Surrogate-model predictions

Q: What does surrogate r2SCAN+rVV10 give for SiO2(100) (rutile type) with a Pt(001) overlayer (remark: this method failed a lab check: a work of adhesion's change between two substrates)?
A: The work of separation (WoS) is 0.4 J m-2.

Task: estimate the surrogate r2SCAN+rVV10 result for the Pt(111) [Fm-3m]/SrGeTeO6(0001) [P312] interface (remark: this method failed a lab check: work of separation).
Answer: work of interfacial separation 0.7 J m-2

Q: What does surrogate r2SCAN+rVV10 give for Pnma HfSi(001) on I4/mmm Bi2O2Se(112) (remark: this method failed a lab check: work of separation)?
A: The work of interfacial separation is 1.9 J m-2.

Q: What does surrogate r2SCAN+rVV10 give for the Ca4Bi2O(001) [I4/mmm]/MgO(100) [Fm-3m] interface?
A: The work of interfacial separation is 0.5 J m-2.

Task: estimate the surrogate r2SCAN+rVV10 result for MnP-structured NiSi(111) with a Na(110) overlayer (remark: this method has passed no lab check, and failed one on pairs that react).
Answer: work of separation (WoS) 1.5 J m-2

Task: estimate the surrogate r2SCAN+rVV10 result for Im-3m Mo(110) on P42/mnm Ti2N(110).
Answer: work of interfacial separation 4 J m-2

Task: estimate the surrogate r2SCAN+rVV10 result for the PdTe(10-10) [P6_3/mmc]/TaTe4(100) [P4/mcc] interface.
Answer: work of interfacial separation 0.4 J m-2

Task: estimate the surrogate r2SCAN+rVV10 result for the TaN(10-10) [P-6m2]/FeCo(110) [Pm-3m] interface.
Answer: work of interfacial separation 3 J m-2

Task: estimate the surrogate r2SCAN+rVV10 result for the CoSi2(110) [Fm-3m]/SiC2N4(110) [Pn-3m] interface (remark: this method failed a lab check: work of separation).
Answer: work of interfacial separation 0.7 J m-2

Q: What does surrogate r2SCAN+rVV10 give for the InS(100) [Pnnm]/Ca3WO6(10-1) [P2_1/c] interface?
A: The work of interfacial separation is 0.6 J m-2.

Task: estimate the surrogate r2SCAN+rVV10 result for the ThRh3(110) [Pm-3m]/WSe2(0001) [P6_3/mmc] interface (remark: this method failed a lab check: work of separation).
Answer: work of interfacial separation 1.5 J m-2

Q: What does surrogate r2SCAN+rVV10 give for Pnma Ru4Si3(001) on P-3m1 AgScSe2(10-10) (remark: this method failed a lab check: work of separation)?
A: The work of interfacial separation is 1.5 J m-2.